{"compound": "trigonal ZrS2(0001) grown on rhombohedral YOF(0001)", "method": "ML-r2SCAN+rVV10 with HSE06 band edges", "barrier height for holes going from ZrS2 to YOF [eV]": 0.38}
{"compound": "orthorhombic perovskite GdGaO3(100) grown on orthorhombic InGaN2(100) [wurtzite (11-20)]", "method": "ML-r2SCAN+rVV10 with HSE06 band edges", "remark": "4f levels left out", "barrier height for holes going from GdGaO3 to InGaN2 [eV]": -2.14}
{"compound": "cubic BaSe(100) grown on cubic SrF2(110)", "method": "ML-r2SCAN+rVV10 with HSE06 band edges", "barrier height for holes going from BaSe to SrF2 [eV]": 4.89}
{"compound": "P63/mmc YSF(10-10) on Fm-3m NaCl(100)", "method": "ML-r2SCAN+rVV10 with HSE06 band edges", "barrier height for holes going from YSF to NaCl [eV]": 1.31}
{"compound": "Pm-3m BaSnO3(100) on P212121 Ag2GeO3(001)", "method": "ML-r2SCAN+rVV10 with HSE06 band edges", "barrier height for holes going from BaSnO3 to Ag2GeO3 [eV]": -1.10}
{"compound": "Fm-3m GeTe(100) on P4/nmm LaCuOS(102)", "method": "ML-r2SCAN+rVV10 with HSE06 band edges", "barrier height for holes going from GeTe to LaCuOS [eV]": 0.88}
{"compound": "P4mm BaTiO3(110) on P-3m1 Mg3Sb2(0001), fit 2", "method": "ML-r2SCAN+rVV10 with HSE06 band edges", "barrier height for holes going from BaTiO3 to Mg3Sb2 [eV]": -3.52}
{"compound": "sillenite-type Bi12GeO20(110) grown on rhombohedral ScBO3(10-14)", "method": "ML-r2SCAN+rVV10 with HSE06 band edges", "barrier height for holes going from Bi12GeO20 to ScBO3 [eV]": 1.24}
{"compound": "cubic Bi2Sn2O7(110) grown on cubic GeTe(111)", "method": "ML-r2SCAN+rVV10 with HSE06 band edges", "barrier height for holes going from Bi2Sn2O7 to GeTe [eV]": -3.19}
{"compound": "R-3m Ca2PI(10-14) on P2/c Lu2WO6(001)", "method": "ML-r2SCAN+rVV10 with HSE06 band edges", "barrier height for holes going from Ca2PI to Lu2WO6 [eV]": 3.31}
{"compound": "tetragonal Ba2ZnN2(001) grown on tetragonal SnO2(101)", "method": "ML-r2SCAN+rVV10 with HSE06 band edges", "barrier height for holes going from Ba2ZnN2 to SnO2 [eV]": 2.89}
{"compound": "α-Li3N(10-10) grown on cubic Si(110), coincidence cell 4", "method": "ML-r2SCAN+rVV10 with HSE06 band edges", "barrier height for holes going from Li3N to Si [eV]": -0.48}
{"compound": "Fm-3m BaSe(100) on I4/mmm Rb2CaH4(001)", "method": "ML-r2SCAN+rVV10 with HSE06 band edges", "barrier height for holes going from BaSe to Rb2CaH4 [eV]": 0.98}
{"compound": "hexagonal GaN(10-10) grown on cubic CaO(100)", "method": "ML-r2SCAN+rVV10 with HSE06 band edges", "barrier height for holes going from GaN to CaO [eV]": 0.83}
{"compound": "P-3m1 AgScSe2(10-12) on P-3m1 SrZn2As2(0001)", "method": "ML-r2SCAN+rVV10 with HSE06 band edges", "barrier height for holes going from AgScSe2 to SrZn2As2 [eV]": -0.44}
{"compound": "F-43m ZnS(110) on P63mc ZnS(10-10)", "method": "ML-r2SCAN+rVV10 with HSE06 band edges", "barrier height for holes going from the film to the substrate [eV]": -0.03}
{"compound": "hexagonal ZnO(10-10) grown on InSe(0001) (P6_3/mmc)", "method": "ML-r2SCAN+rVV10 with HSE06 band edges", "barrier height for holes going from ZnO to InSe [eV]": -0.77}
{"compound": "orthorhombic SnS(100) grown on cubic LaP(100), coincidence cell 2", "method": "ML-r2SCAN+rVV10 with HSE06 band edges", "barrier height for holes going from SnS to LaP [eV]": -0.28}
{"compound": "rhombohedral RbDyS2(10-14) grown on rhombohedral NaInSe2(01-12)", "method": "ML-r2SCAN+rVV10 with HSE06 band edges", "remark": "4f levels left out", "barrier height for holes going from RbDyS2 to NaInSe2 [eV]": 0.64}
{"compound": "Pnma SrSnO3(010) on Pnma CsPbBr3(010), fit 2", "method": "ML-r2SCAN+rVV10 with HSE06 band edges", "barrier height for holes going from SrSnO3 to CsPbBr3 [eV]": -2.59}
{"compound": "orthorhombic ScAlO3(001) grown on cubic KBr(100)", "method": "ML-r2SCAN+rVV10 with HSE06 band edges", "barrier height for holes going from ScAlO3 to KBr [eV]": 0.21}
{"compound": "orthorhombic Bi2SiO5(110) grown on cubic SrZrO3(110)", "method": "ML-r2SCAN+rVV10 with HSE06 band edges", "barrier height for holes going from Bi2SiO5 to SrZrO3 [eV]": 0.01}
{"compound": "cubic Ge(100) grown on orthorhombic CuSbS2(001)", "method": "ML-r2SCAN+rVV10 with HSE06 band edges", "barrier height for holes going from Ge to CuSbS2 [eV]": 1.05}
{"compound": "cubic BaS(100) grown on tetragonal BaTiO3(210)", "method": "ML-r2SCAN+rVV10 with HSE06 band edges", "barrier height for holes going from BaS to BaTiO3 [eV]": 0.79}
{"compound": "K2NiF4-type Ba2ZrS4(001) grown on orthorhombic CaSO4(010)", "method": "ML-r2SCAN+rVV10 with HSE06 band edges", "barrier height for holes going from Ba2ZrS4 to CaSO4 [eV]": 3.28}
{"compound": "trigonal CaI2(0001) grown on cubic ScNiBi(110)", "method": "ML-r2SCAN+rVV10 with HSE06 band edges", "barrier height for holes going from CaI2 to ScNiBi [eV]": -3.67}
{"compound": "tetragonal MgF2(110) grown on rhombohedral RbLuO2(10-11)", "method": "ML-r2SCAN+rVV10 with HSE06 band edges", "barrier height for holes going from MgF2 to RbLuO2 [eV]": -4.65}
{"compound": "orthorhombic InSbS3(001) grown on monoclinic ZrS3(001)", "method": "ML-r2SCAN+rVV10 with HSE06 band edges", "barrier height for holes going from InSbS3 to ZrS3 [eV]": 0.17}
{"compound": "orthorhombic K2Se3(100) grown on trirutile ZnSb2O6(100)", "method": "ML-r2SCAN+rVV10 with HSE06 band edges", "barrier height for holes going from K2Se3 to ZnSb2O6 [eV]": 2.42}
{"compound": "rhombohedral Al2O3(01-12) grown on sillenite-type Bi12SiO20(100)", "method": "ML-r2SCAN+rVV10 with HSE06 band edges", "barrier height for holes going from Al2O3 to Bi12SiO20 [eV]": -0.71}
{"compound": "defect chalcopyrite ZnAl2Se4(100) grown on orthorhombic Ba2ZnBi2(010)", "method": "ML-r2SCAN+rVV10 with HSE06 band edges", "barrier height for holes going from ZnAl2Se4 to Ba2ZnBi2 [eV]": -2.92}
{"compound": "cubic TiPtGe(100) grown on rhombohedral Ca2AsI(0001)", "method": "ML-r2SCAN+rVV10 with HSE06 band edges", "barrier height for holes going from TiPtGe to Ca2AsI [eV]": 0.49}